Estimated by a model fitted to DFT

We ran ML-estimated r²SCAN+rVV10 on P63/m Nb3S4(10-10) on I4/mcm Hf2Si(001) and found that its work of separation per unit area is 2.7 J/m^2.
When NbN (100) [Fm-3m] on top of TaP (101) [I4_1md] is calculated with ML-estimated r²SCAN+rVV10, the work of separation per unit area is 2.56 J/m^2.
We ran ML-estimated r²SCAN+rVV10 on Ru (10-10) [P6_3/mmc] on top of Bi2O2Te (103) [I4/mmm] (remark: this method failed a lab check: work of separation) and found that its work of separation per unit area is 2.21 J/m^2.
We ran ML-estimated r²SCAN+rVV10 on SrHg (100) [Pm-3m] on top of HfC (100) [Fm-3m] and found that its work of separation per unit area is 1.44 J/m^2.
We ran ML-estimated r²SCAN+rVV10 on TaAs2 (10-1) [C2/m] on top of LaMg2 (100) [Fd-3m] and found that its work of separation per unit area is 2.34 J/m^2.
When Fm-3m SrCl2(111) on F-43m BN(111)B is calculated with ML-estimated r²SCAN+rVV10, the work of separation per unit area is 0.86 J/m^2.
We ran ML-estimated r²SCAN+rVV10 on Ba(110) on Ta-ended TaN(10−12) (tungsten carbide structure) (remark: this method has passed no lab check, and failed one on pairs that react) and found that its interface separation energy is 1.9 J/m^2.
We ran ML-estimated r²SCAN+rVV10 on P63/mmc Co(0001) on P-62m Pd2Si(10-10) and found that its work of separation per unit area is 3.44 J/m^2.
We ran ML-estimated r²SCAN+rVV10 on R-3m B6As(0001) on P63/mmc K3Bi(0001) and found that its work of separation per unit area is 1.11 J/m^2.
We ran ML-estimated r²SCAN+rVV10 on Co (10-10) [P6_3/mmc] on top of Ba2ZnBi2 (010) [Ibam] (remark: this method failed a lab check: work of separation) and found that its work of separation per unit area is 1.45 J/m^2.
When Pd2B (101) [Pnnm] on top of Au (111) [Fm-3m] is calculated with ML-estimated r²SCAN+rVV10, the work of separation per unit area is 2.59 J/m^2.
We ran ML-estimated r²SCAN+rVV10 on RuAl (110) [Pm-3m] on top of MgSc2S4 (100) [Fd-3m] (remark: this method failed a lab check: work of separation) and found that its work of separation per unit area is 1.57 J/m^2.
When R3m GeTe(11-20) on Pbcn Rh2S3(010) is calculated with ML-estimated r²SCAN+rVV10, the work of separation per unit area is 1.07 J/m^2.
We ran ML-estimated r²SCAN+rVV10 on WC (10-11) [P-6m2] on top of TiIr3 (100) [Pm-3m] and found that its work of separation per unit area is 5.48 J/m^2.
We ran ML-estimated r²SCAN+rVV10 on Ti3SiC2 (0001) [P6_3/mmc] on top of Ru (0001) [P6_3/mmc] and found that its work of separation per unit area is 5.28 J/m^2.
When Nb5Ge3 (110) [I4/mcm] on top of Ti (10-10) [P6_3/mmc] is calculated with ML-estimated r²SCAN+rVV10, the work of separation per unit area is 4.26 J/m^2.
When AuSn (10-11) [P6_3/mmc] on top of NaBr (100) [Fm-3m] is calculated with ML-estimated r²SCAN+rVV10 (remark: this method failed a lab check: work of separation), the work of separation per unit area is 0.4 J/m^2.
We ran ML-estimated r²SCAN+rVV10 on I4/mcm SrS2(001) on Pm-3m BaSnO3(100) and found that its work of separation per unit area is 0.94 J/m^2.
When P43212 Cu2S(102) on P-3m1 AgScSe2(10-10) is calculated with ML-estimated r²SCAN+rVV10, the work of separation per unit area is 0.68 J/m^2.
When the Ce (111)/TiO2 (100) (rutile structure) interface is calculated with ML-estimated r²SCAN+rVV10 (remark: this method failed a lab check: a work of adhesion's change between two substrates), the interface separation energy is 2.3 J/m^2.
We ran ML-estimated r²SCAN+rVV10 on Fm-3m Pt(100) on R-3 BaSnF6(10-10) (remark: this method failed a lab check: work of separation) and found that its work of separation per unit area is 0.36 J/m^2.
When the Mg (0001)/B-terminated Ta2B (001) (CuAl2 type) interface is calculated with ML-estimated r²SCAN+rVV10 (remark: this method has passed no lab check, and failed one on pairs that react), the interface separation energy is 2.4 J/m^2.
When Sr3Ti2O7 (001) [I4/mmm] on top of Ba2ZrS4 (001) [I4/mmm] is calculated with ML-estimated r²SCAN+rVV10, the work of separation per unit area is 0.54 J/m^2.
We ran ML-estimated r²SCAN+rVV10 on TiAl3 (001) [I4/mmm] on top of K (111) [Im-3m] and found that its work of separation per unit area is 0.97 J/m^2.